Calculated results with some random noise added

compound; case; method; ε(0/-1) − E_V [eV]
4H-SiC; nearest-neighbour pair of N on the C sublattice and the Mg_Si substitutional defect; approximate HSE06; 0.13